# Output of a DFT surrogate for known or invented materials

Task: estimate the ML-r2SCAN+U result for the (31-1) surface of CaMnGa2O6 (C2/c) (from the bulk band edges).
Answer: E_vac − E_VBM 7.09 eV